Estimates, from a fitted model

For each compound: ML-estimated band gap E_g [eV]; ML-estimated volume per atom V₀ [Å³]; ML-estimated enthalpy of formation from the elements [eV/atom]; ML-estimated linear thermal expansivity [ppm/K]; ML-estimated electronic dielectric constant
Gd₀.₈Sm₁.₂Te₃ | 0.63, 31.5, -1.63, 14, 11.2
CdC₆Pb₂O₆ | 3.21, 13.91, -0.74, 15, 4.27
Br2HfO | 3.98, 23.6, -2.47, 17, 4.08
Cd₄SnO₀.₃S₅.₇Y₀.₀₀₅ | 2.20, 23.7, -0.71, 8, 5.6
GeAsS | 1.87, 23.8, -0.29, 12, 7.8
LaSe1.5S0.5 | 1.35, 25.2, -1.98, 15, 9.6
Cs2AgBiI3.3Br2.7 | 2.06, 40.0, -1.10, 26, 5.2
HfMg₀.₀₂S₂.₉₈ (P2₁/m, #11) | 2.13, 20.3, -1.52, 11, 6.7
LaFe₂O₅ | 1.61, 12.28, -2.36, 10, 5.6
In0.75Ni0.25TaO4 | 3.97, 11.78, -2.59, 6.0, 4.62
MgLa₂S₄ | 2.87, 23.4, -2.24, 12, 6.2
Fe₂Nb₂Zn₂O₉ (P3̄c1, #165) | 1.98, 11.28, -2.25, 7.9, 4.71
Tl₂Bi₃S₇I | 1.20, 27.1, -0.35, 18, 10.3
CsYbZnTe₃ | 1.44, 35.5, -1.21, 23, 6.2
Bi₁.₈Fe₀.₂GdO₄Cl | 2.15, 16.50, -2.16, 12, 5.1
YbCr₀.₉Fe₀.₁O₃ | 2.32, 10.73, -3.04, 8, 5.2
Cs₂HgAuBr₇ | 1.71, 35.3, -1.03, 36, 5.9
CsBi3Se3S2 | 0.59, 30.9, -0.55, 19, 11.9
K4ZrSe4 | 2.78, 34.4, -1.51, 28, 3.62
Zr₁.₂Ti₂.₈N₂O₅ | 2.16, 10.85, -2.86, 8, 6.9
LaGe₃N₅ (P2₁2₁2₁, #19) | 3.22, 13.30, -0.59, 5.9, 5.5
Cd₀.₄₈Hg₀.₅₂Te | 0.37, 33.8, -0.32, 4.2, 9.9
SiH₂₂C₁₆I₆Cl₂F₂ | 2.81, 15.03, -0.18, 30, 2.99
K₂.₈₂Ag₀.₁₈As | 1.03, 36.0, -0.46, 37, 5.8